Surrogate-model predictions

Calculations on Sb on the Al site paired with a Al vacancy carrying total charge -1 in α-Al2O3 with ML-estimated HSE06 yield a migration energy of 2.61 eV.
Calculations on a complex of one Si atom in place of a host Hf atom and a single P atom replacing Hf at nearest-neighbour separation in monoclinic HfO2 in P21/c with ML-estimated HSE06 (remark: shallow levels aren't counted) yield a thermodynamic -2/-3 level above the valence band of 5.01 eV.
With ML-HSE06, we obtain for a complex of one H atom in an interstitial position and substitutional Mg on the Hf site at nearest-neighbour separation in Hf0.5Zr0.5O2 in hafnia's polar orthorhombic form, with Hf and Zr in alternate (001) planes (remark: shallow levels aren't counted) a transition level above valence band (-1/-3) of 4.45 eV.
With surrogate HSE06, we obtain for Pt at a site normally held by Ge as a nearest neighbour of interstitial Li in diamond-cubic Ge in Fd-3m a neutral-state association energy of 0.86 eV.
Calculations on a nearest-neighbor pair of interstitial O and an extra, interstitial Cu atom in wurtzite GaN with ML-HSE06 yield a binding energy of the pair in charge state +1 of 0.68 eV.
With estimated HSE06, we obtain for interstitial Cu adjacent to an interstitial O atom in litharge-type SnO a binding energy at E_F = the valence band's top of 0.26 eV.
With ML-predicted HSE06, we obtain for scandium at a copper site beside calcium on the copper site in Cu2O in Pn-3m a binding energy with the Fermi level at the valence band's top of -1.21 eV.
With ML-predicted HSE06, we obtain for Ga on the Si site beside As at a Si site in beta-Si3N4 (remark: shallow levels aren't counted) a thermodynamic 0/-2 level above the valence band of 4.07 eV.
Calculations on one In atom in place of a host Si atom as a nearest neighbour of Zn substituting for Si in silicon with ML-estimated HSE06 yield a pair binding energy (In_Si(-1) + Zn_Si(0) → In_Si–Zn_Si(-1)) of 1.09 eV.
With surrogate HSE06, we obtain for Cl substituting O and migrating via a O vacancy, q = +1 in In2O3 (bixbyite) a hopping barrier for long-range diffusion of 2.75 eV.
Calculations on Ge atom at an interstitial site carrying total charge 0 in AlAs (zinc-blende) with estimated HSE06 yield an activation energy for migration of 0.81 eV.
Calculations on an extra Ni atom between lattice sites and C at an interstitial site on neighbouring sites in 4H-SiC with ML-HSE06 yield a binding energy (positive if they attract) (C_i(-2) + Ni_i(0) → C_i–Ni_i(-2)) of 1.64 eV.
Calculations on F interstitial, q = +1 in MoS2 in P63/mmc (bulk 2H) with ML-predicted r2SCAN yield a migration barrier of 1.41 eV.
With estimated HSE06, we obtain for the I_As-Zr_Ga complex in zinc-blende GaAs a binding energy (positive if they attract) (I_As(0) + Zr_Ga(+1) + e⁻ → I_As–Zr_Ga(0)) of 0.36 eV.
With ML-estimated r2SCAN, we obtain for interstitial Ta in charge state -1 in ZnTe (zinc-blende) a migration barrier of 1.37 eV.
Calculations on O on As's site next to interstitial H in zinc-blende BAs with estimated HSE06 yield a binding energy (positive if they attract) (O_As(0) + H_i(-1) → O_As–H_i(-1)) of 1.75 eV.
Calculations on the 1NN complex of Si at a site normally held by N with a single C interstitial in h-BN with ML-predicted HSE06 yield a binding energy of the neutral pair of 3.31 eV.
With ML-estimated HSE06, we obtain for Sr on Al's site next to interstitial Li in wurtzite AlN (remark: shallow levels aren't counted) a ε(+1/0) above the valence band maximum of 0.82 eV.
Calculations on interstitial Zr diffusion in SiGe in F-43m (ordered zinc-blende, charge +2) with surrogate r2SCAN yield a kinetic barrier to long-range diffusion of 1.9 eV.
With surrogate HSE06, we obtain for the Li-on-Be substitution directly beside the Cl interstitial in wurtzite BeO (remark: shallow levels aren't counted) a distance of the -1/-2 level below the conduction band of 3.16 eV.
With ML-predicted HSE06, we obtain for the Be_i defect with substitutional S on the O site as its nearest neighbour in wurtzite ZnO a binding energy for all-neutral constituents of 0.01 eV.
With ML-estimated HSE06, we obtain for a Mo_Ga substitution next to interstitial Mn in β-Ga2O3 in C2/m a binding energy of the +3 complex of -0.75 eV.
Calculations on N_Te–V_Te pair with charge +3 in CdTe (zinc-blende) with estimated r2SCAN yield a long-range migration barrier of 1.22 eV.
Calculations on the Fe_Si-V_Si complex in α-quartz SiO2 in P3221 with ML-estimated HSE06 (remark: shallow levels aren't counted) yield a E_C − ε(-2/-3) of 1.9 eV.